## triclinic KGd(NO3)(PO4) (P-1)
ML-r2SCAN+U results
mh*: 14.5 mₑ

## Hf3Lu/amorphous zirconia interface
ML-r2SCAN meta-GGA results
remark: a learned potential made the glass; this method failed a lab check
effective work function of the metal on the dielectric: 3.63 eV

## In0.25Al0.75As0.125Sb0.875/In0.625Ga0.375As on AlAs0.375Sb0.625(001)
ML-HSE06 with spin–orbit coupling results
remark: this method failed a lab check
barrier height for electrons going from In0.25Al0.75As0.125Sb0.875 to In0.625Ga0.375As: -1.14 eV

## amorphous Sn78Li16In6 oxide
ML-r2SCAN+rVV10 results
remark: a learned potential made the glass
Young's modulus E: 121 GPa

## hexagonal Sc2CoAs2 (P6_3/mmc)
ML-r2SCAN meta-GGA results
E_f: -1.10 eV/atom

## monoclinic lanthanum niobate (P2_1/c), native La interstitial
ML-r2SCAN with HSE06 band edges results
remark: further charges may be stable
E(+/0) - E_VBM: 4.25 eV

## Y2CuSiAs (Cm)
ML-r2SCAN meta-GGA results
E_f: -1.04 eV/atom

## monoclinic Ag2CrTi2S6 (C2/m)
ML-r2SCAN and r2SCAN+rVV10 results
εs: 20.5